Estimated by a model fitted to DFT

{"formula": "bixbyite In2O3", "sg": "Ia-3", "case": "complex of Lu in place of one In atom and Na substituting for In", "xc": "surrogate HSE06", "remark": "shallow levels aren't counted", "location of ε(0/-1) above the valence band edge [eV]": 0.86}
{"formula": "diamond", "case": "interstitial Mn directly beside substitutional Ba on the C site", "xc": "ML-HSE06", "remark": "shallow levels aren't counted", "ε(+2/+1) above the valence band maximum [eV]": 0.84}
{"formula": "wurtzite AlN", "case": "Ta_Al-V_N pair", "xc": "ML-HSE06", "remark": "shallow levels aren't counted", "energy of the -1/-2 transition above the valence band top [eV]": 5.36}
{"formula": "zinc-blende ZnSe", "case": "Sr_Zn-Mn_i complex", "xc": "surrogate HSE06", "remark": "shallow levels aren't counted", "transition level above valence band (+1/0) [eV]": 1.94}
{"formula": "3C-SiC", "case": "nearest-neighbor pair of a Sc atom occupying a Si site and a Ga_Si substitution", "xc": "ML-estimated HSE06", "remark": "shallow levels aren't counted", "thermodynamic 0/-1 level above the valence band [eV]": 0.41}
{"formula": "baddeleyite-type hafnium oxide", "case": "complex formed by interstitial vanadium and a Mg substitutional on Hf", "xc": "ML-estimated HSE", "remark": "shallow levels aren't counted", "donor level (+/0) above E_v [eV]": 3.18}
{"formula": "α-Al2O3", "case": "complex of a single Si atom replacing O and substitutional Zr on the Al site at nearest-neighbour separation", "xc": "ML-estimated HSE06", "remark": "shallow levels aren't counted", "transition level above valence band (-2/-3) [eV]": 7.75}
{"formula": "β-Ga2O3", "case": "Re on Ga's site next to Sr on Ga's site", "xc": "ML-estimated HSE06", "remark": "shallow levels aren't counted", "position of the +2/+1 level above the VBM [eV]": 1.81}
{"formula": "zircon (ZrSiO4)", "case": "first-neighbour pair formed by W substituting for Zr and Cd substituting for Zr", "xc": "surrogate HSE06", "remark": "shallow levels aren't counted", "transition level above valence band (-2/-3) [eV]": 6.13}
{"formula": "wurtzite ZnO", "sg": "P63mc", "case": "selenium in place of one oxygen atom next to substitutional titanium on the zinc sublattice", "xc": "ML-HSE06", "remark": "shallow levels aren't counted", "+2/+1 level, VBM-referenced [eV]": 2.19}
{"formula": "monoclinic ZrO2", "case": "substitutional In on the Zr site immediately neighbouring the Mg-on-Zr substitution", "xc": "ML-HSE06", "remark": "shallow levels aren't counted", "+1/0 thermodynamic level (from VBM) [eV]": 0.57}
{"formula": "crystalline InGaZnO4, with Ga and Zn ordered in rows", "case": "nearest-neighbour configuration of Cd substituting for In and one Li atom in place of a host Zn atom", "xc": "ML-predicted HSE06", "remark": "shallow levels aren't counted", "transition level above valence band (0/-1) [eV]": 0.64}
{"formula": "rhombohedral LaAlO3", "sg": "R-3c", "case": "1NN complex of an empty La lattice site with Mn substituting for Al", "xc": "ML-estimated HSE06", "remark": "shallow levels aren't counted", "transition level for -1/-2 relative to the VBM [eV]": 1.29}
{"formula": "fluorite CaF2", "case": "Si_F substitution beside a Cl_F substitution", "xc": "surrogate HSE06", "remark": "shallow levels aren't counted", "+6/+5 charge-state transition energy above the VBM [eV]": 0.26}
{"formula": "β-Si3N4", "case": "Se on N's site next to Zr on Si's site", "xc": "ML-estimated HSE06", "remark": "shallow levels aren't counted", "+1/0 charge-state transition energy above the VBM [eV]": 3.36}
{"formula": "c-Si", "case": "nearest-neighbour configuration of Pd on the Si sublattice and substitutional P on the Si site", "xc": "ML-estimated HSE06", "remark": "shallow levels aren't counted", "ε(+1/0) referenced to the valence band edge [eV]": 0.55}